Machine-learning estimates, not calculations

ML-predicted r²SCAN+rVV10 gives Tm2O2S (01-11)/SrMg2N2 (10-11) a work of separation of 1.37 J/m².
ML-predicted r²SCAN+rVV10 gives RuAs2 (010)/LaSF (101) a work of separation of 0.91 J/m².
ML-predicted r²SCAN+rVV10 gives Fm-3m Ir(100) on Fm-3m LiF(100) (remark: this method failed a lab check: work of separation) a work of separation of 0.49 J/m².
ML-predicted r²SCAN+rVV10 gives HoTe (100)/hexagonal C (0001) a work of separation of 0.36 J/m².